Estimates for ideal, clean interfaces

estimated r2SCAN+rVV10 gives P6/mmm LaZn5(0001) on P3221 SiO2(10-10) (remark: this method failed a lab check: work of separation) a work of separation (WoS) of 2.71 J m⁻².
estimated r2SCAN+rVV10 predicts that Fd-3m NdPt2(110) on Fm-3m Cu(110) has a work of separation (WoS) of 3.04 J m⁻².
estimated r2SCAN+rVV10 predicts that tetragonal HfO2(101) on zircon-type TbPO4(100) has a work of separation (WoS) of 1.57 J m⁻².
estimated r2SCAN+rVV10 gives Be(0001) on V2C(111) (ζ-Fe2N structure) (remark: this method has passed no lab check, and failed one on pairs that react) an interfacial cleavage energy of 3.35 J m⁻².